Estimates, from a fitted model

# ML-estimated mean atomic volume [Å³]; ML-estimated characteristic Debye temperature [K]; ML-estimated modulus of rigidity [GPa]
MnNiF4: 12.05 420 35.9
Mn$_{4}$PrAs$_{12}$ (Im$\bar{3}$, No. 204): 18.70 339 56
C$_{3}$Br$_{7}$ClOF (P2$_{1}$/c, No. 14): 25.7 127 4.24
PrPd2P: 18.35 234 36.1
CsKTmNbF10: 16.62 228 15.5
BCaPPd: 16.00 378 52
Ti$_{2}$LaK$_{3}$Te$_{7}$: 33.5 153 12.3
Ti$_{2}$H$_{5}$C$_{3}$Cl$_{2}$F$_{9}$: 13.26 242 7.7
TiGe: 16.14 473 77
Hf$_{2}$Ag$_{3}$P$_{5}$S$_{18}$: 22.1 218 14.7
Ni$_{2}$VHO$_{5}$: 10.30 499 51
ZnKPH$_{2}$O$_{5}$: 11.72 373 22.0
TiZnNd$_{2}$O$_{6}$: 12.05 440 73
Li3Y2ICl8: 25.1 221 10.4
CaAs10Se6O10: 20.2 220 14.9
SrSn(AsO4)2: 14.20 367 36.6
MgKAsO$_{4}$: 15.08 386 26.9
PtLi$_{2}$S: 14.25 290 33.7
Sn$_{2}$Cu$_{3}$Fe$_{6}$Li: 13.50 325 53
PbW$_{2}$Cs$_{2}$O$_{8}$ (C2/m, No. 12): 19.31 176 14.4
EuCa$_{2}$SbO$_{6}$: 13.22 465 69
K6WC2O9: 16.31 273 14.9
Au$_{2}$Sn$_{3}$Br$_{11}$: 32.6 113 6.2
Lu$_{3}$Sb$_{4}$Pt$_{7}$: 19.24 196 39.5